Rough figures, taken from calculations and perturbed at random

Task: estimate the approximate HSE result for a Ge(Si)-V(Si) pair in β-Si3N4 (remark: Ge_Si–v_Si can rearrange into a lower defect; v_Si can rearrange into a lower defect).
Answer: binding energy ((Ge(Si)-V(Si)) (q = 0) from Ge(Si) (q = 0) + V(Si) (q = 0), energy released on pairing) 0.03 eV

Q: What does approximate HSE give for a B(Al)-Mg(Al) pair in 2H-AlN?
A: The binding energy ((B(Al)-Mg(Al)) (q = 0) from B(Al) (q = 0) + Mg(Al) (q = 0), energy released on pairing) is 0.97 eV.

Task: estimate the approximate HSE result for Al on Si's site next to Ti on Hf's site in HfSiO4 in I41/amd.
Answer: binding energy (neutral pair from neutral constituents, energy released on pairing) 0.38 eV

Task: estimate the approximate HSE result for a Sn(Si)-Sn(Si) pair in c-Si.
Answer: binding energy (EF at the VBM, energy released on pairing) -0.32 eV

Q: What does approximate HSE give for a B(Si)-Cu(i) pair in α-quartz SiO2 (remark: the host may rearrange around B_Si–Cu_i(-2); the host may rearrange around Cu_i(-1))?
A: The binding energy ((B(Si)-Cu(i)) (q = -2) from B(Si) (q = -1) + Cu(i) (q = -1), energy released on pairing) is 0.19 eV.

Q: What does approximate HSE give for a Ca(Ga)-F(i) pair in hexagonal GaN (remark: Ca_Ga–F_i can rearrange into a lower defect; F_i can rearrange into a lower defect)?
A: The binding energy ((Ca(Ga)-F(i)) (q = -1) from Ca(Ga) (q = -1) + F(i) (q = 0), energy released on pairing) is 0.63 eV.

Q: What does approximate HSE give for a B(Si)-C(Si) pair in 3C-SiC?
A: The binding energy (EF at midgap, energy released on pairing) is -0.04 eV.

Task: estimate the approximate HSE result for a C(Al)-Mg(Al) pair in sapphire (Al2O3).
Answer: (+3/+2) level's depth below the conduction band minimum 8.09 eV